Read every value below as a machine-learned estimate of what the stated method would give, not as a calculation or measurement. Some random noise has been added.

Next is an interface between CoAl and Si(001) containing interstitial W (remark: an idealized interface), where ML-r2SCAN puts the best-site segregation energy (interface minus semiconductor interior) at -2.6 eV.
Using ML-HSE06, we find that the defect-pair binding energy (all species neutral, positive for attraction) for one vanadium atom in an interstitial position in the first coordination shell of the Co_i defect in In2O3 is about 1.72 eV.
Estimated neutral-pair binding energy for substitutional Li with Li at a site normally held by Si as its nearest neighbour in Si (Fd-3m) (ML-HSE06): about 2.2 eV.
With the ML-HSE06 functional, the defect binding energy (pair and separate parts all uncharged, positive means bound) for a single Nb atom replacing Ge adjacent to substitutional Zn on the Ge site in Ge (Fd-3m) works out to about 0.8 eV.
ML-r2SCAN+rVV10 | an overlayer of Rh(111) on delafossite-type PdCoO2(01-12) with C at 13.1 atoms per nm² at the buried interface (remark: this method has passed no lab check, and failed one on pairs that react) | relaxed work of separation (impurity left on the energetically preferred surface) | 1.7 J/m²
The ML-r2SCAN number for the interfacial segregation energy (energy at the preferred interface site, taking the semiconductor interior as zero) of the vanadium interstitial in the interfacial region of HfGe (FeB type)/SiGe(001) (remark: an idealized interface) is -2.3 eV.
System: the defect in silicon made by adding interstitial Mn to the vacancy-dopant cluster P2V; functional: ML-HSE06; neutral-interstitial binding energy: about 3.4 eV.
In the ML-HSE06 description of a single vacancy in the first coordination shell of Cu on the C sublattice in diamond, the binding energy (neutral pair relative to its separate neutral parts, positive if bound) is 6.9 eV.
Applied to substitutional Co on the Zn site as a nearest neighbour of N occupying one O site in ZnO (P63mc), ML-HSE06 gives the neutral-pair binding energy as 2.24 eV.
For a system consisting of the defect formed when a vacancy on the Si sublattice captures interstitial Zr in silicon, the ML-HSE06 pair binding strength (energy by which the neutral pair lies below its separate neutral constituents) is 3.2 eV.
